Estimates for ideal, clean interfaces

orthorhombic VB (010) on a tetragonal ZnGa2Te4 (100) substrate was studied in estimated r2SCAN+rVV10 (remark: this method failed a lab check: work of separation), where its work of separation equals 2.29 J m-2.

the interface between Cu (001) and TiAl-ended antiperovskite-type Ti3AlC (001) was studied in estimated r2SCAN+rVV10 (remark: this method has passed no lab check, and failed one on pairs that react), where its work of separation equals 3.07 J m-2.

Within estimated r2SCAN+rVV10, Fm-3m NaI(100) on Cmcm BaZnOS(010) is found to have a work of separation of 0.3 J m-2.

the interface between Ir (001) and anti-anatase-type Mo2N (101) was studied in estimated r2SCAN+rVV10 (remark: this method has passed no lab check, and failed one on pairs that react), where its work of separation equals 4.6 J m-2.

Within estimated r2SCAN+rVV10, hexagonal NiSb (10-10) on a hexagonal Zr (10-10) substrate is found to have a work of separation of 3.45 J m-2.

fcc Cu (100) on a hcp Tl (10-10) substrate was studied in estimated r2SCAN+rVV10, where its work of separation equals 1.75 J m-2.

Within estimated r2SCAN+rVV10, Fm-3m HfN(100) on P63/mmc InGaO3(10-12) (remark: this method failed a lab check: work of separation) is found to have a work of separation of 3.3 J m-2.

trigonal TiTe2 (0001) on a L12 NbIr3 (100) substrate was studied in estimated r2SCAN+rVV10, where its work of separation equals 2.04 J m-2.

Within estimated r2SCAN+rVV10, Cr(110) on MoN-ended MoN(11−20) (δ-MoN structure) (remark: this method has passed no lab check, and failed one on pairs that react) is found to have a work of separation of 4.02 J m-2.

Within estimated r2SCAN+rVV10, the interface between Ir (001) and TaN (10−11) (ε-TaN type) (remark: this method has passed no lab check, and failed one on pairs that react) is found to have a work of separation of 4.35 J m-2.

Within estimated r2SCAN+rVV10, cubic YSb (100) on a tetragonal Ba2Nb5O9 (001) substrate is found to have a work of separation of 1.34 J m-2.

Within estimated r2SCAN+rVV10, the interface between Zn (0001) and rutile-type OsO2 (101) (remark: this method has passed no lab check, and failed one on pairs that react) is found to have a work of separation of 1.4 J m-2.

rhombohedral BiFeO3 (11-20) on a cubic InSb (110) substrate was studied in estimated r2SCAN+rVV10, where its work of separation equals 0.75 J m-2.

hexagonal TaSi2 (0001) on a cubic CsAu (110) substrate was studied in estimated r2SCAN+rVV10 (remark: this method failed a lab check: work of separation), where its work of separation equals 1.14 J m-2.

hexagonal Ti2GaC (10-10) on a rhombohedral CuRhO2 (10-14) substrate was studied in estimated r2SCAN+rVV10 (remark: this method failed a lab check: work of separation), where its work of separation equals 3.35 J m-2.

Within estimated r2SCAN+rVV10, TaN (10-11) [P-6m2] on a hexagonal Nb2GaC (0001) substrate is found to have a work of separation of 4.84 J m-2.